A fitted model's guesses:

compound & space group & system & functional & remark & ionization potential [eV] \\
\hline
(010)-oriented Cs3Rb2Te3As3P surface & P1, triclinic & from the bulk band edges & ML-r²SCAN+rVV10 & - & 3.14 \\
(101)-oriented Sr3AlHO4 surface & I4/mcm, tetragonal & from the bulk band edges & ML-HSE06 & - & 5.85 \\
(102)-oriented MnFe(ClO3)2 surface & P-1, triclinic & from the bulk band edges & ML-HSE06 & - & 7.87 \\
Ni(VO)2(AsO4)2 & P21/c & (010) surface, from the bulk band edges & ML-r²SCAN+U & - & 6.74 \\
(010)-oriented iron antimonate surface & Cmmm, orthorhombic & from the bulk band edges & ML-r²SCAN+U & - & 8.03 \\
(0001)-oriented lead lutetium tantalate surface & R3, rhombohedral & from the bulk band edges & ML-r²SCAN & - & 4.89 \\
(10-12)-oriented ordered Mg0.6Zn0.4O surface & P-3, trigonal & from the bulk band edges & ML-HSE06 & - & 6.01 \\
(001)-oriented CSiS3 surface & P21/c, monoclinic & from the bulk band edges & ML-HSE06 & - & 6.71 \\
(001)-oriented ordered Sn0.25Ge0.5Si0.25 surface & I-42d, tetragonal & from the bulk band edges & ML-HSE06 & - & 4.77 \\
(001)-oriented ordered Ba0.875Ca0.125F2 surface & P1, triclinic & from the bulk band edges & ML-r²SCAN & - & 6.87 \\
(001)-oriented SrBi6O4(PO4)4 surface & P-1, triclinic & from the bulk band edges & ML-r²SCAN & - & 6.14 \\
(10-10)-oriented thulium oxysulfide surface & P-3m1, trigonal & from the bulk band edges & ML-r²SCAN & 4f levels left out & 6.42 \\
(100)-oriented BaCaSn surface & Pnma, orthorhombic & from the bulk band edges & ML-r²SCAN & - & 2.04 \\
(101)-oriented cesium calcium fluoride surface & Pnma, orthorhombic & from the bulk band edges & ML-HSE06 & - & 8.43 \\
(110)-oriented RhSbSe surface & P213, cubic & from the bulk band edges & ML-HSE06 & - & 5.38 \\
(001)-oriented lithium chromium pyrophosphate surface & P21, monoclinic & from the bulk band edges & ML-HSE06 & - & 9.86 \\
(10-1)-oriented BaMo2O2(P2O7)2 surface & P21/c, monoclinic & from the bulk band edges & ML-r²SCAN+U & - & 7.67 \\
CsTlBr4 & Pnna & (100) surface, from the bulk band edges & ML-HSE06 & - & 7.39 \\
(210)-oriented strontium nitrate surface & Pa-3, cubic & from the bulk band edges & ML-HSE06 & - & 9.52 \\
(010)-oriented ScGa3Bi4Se3S9 surface & C222, orthorhombic & from the bulk band edges & ML-r²SCAN+rVV10 & - & 6.18 \\
(20-1)-oriented Rb2MoCl6 surface & C2/m, monoclinic & from the bulk band edges & ML-HSE06 & - & 6.69 \\
(101)-oriented SrPb5Cu2S7 surface & P1, triclinic & from the bulk band edges & ML-r²SCAN+rVV10 & - & 4.56 \\
La2PtO5 & P42/m & (210) surface, from the bulk band edges & ML-r²SCAN+U & - & 5.09 \\
(001)-oriented aspartic acid surface & P21, monoclinic & from the bulk band edges & ML-r²SCAN & - & 6.53 \\